Surrogate-model predictions

## film of orthorhombic platinum dioxide (110) on tetragonal lead titanate (100)
ML-predicted r²SCAN+rVV10 results
ideal work of separation: 1.78 J m-2